Estimates for ideal, clean interfaces

{"compound": "La(001)–W2C(101) interface", "method": "estimated r2SCAN+rVV10", "remark": "this method has passed no lab check, and failed one on pairs that react", "work of separation [J/m²]": 3.29}